1. Be15Si3Te14Se7 [C2/c]: ML-r²SCANh ε_s 8.1